| Formula | Symmetry | Case | Theory | Ionization potential [eV] |
|---|---|---|---|---|
| (010)-oriented C₉H₆Br₂Cl₂N₄O₂ surface | #2 | from the bulk band edges | ML-r2SCAN+rVV10 | 6.01 |